{"formula": "BBaF₃O", "sg": "#14", "xc": "ML-DFT (r2SCAN)", "electron effective mass [mₑ]": 0.55}
{"formula": "gallium arsenide/zinc telluride heterostructure (substrate: GaAs(001))", "xc": "ML-HSE06+SOC", "remark": "this method failed a lab check", "VBO (GaAs relative to ZnTe) [eV]": -0.35}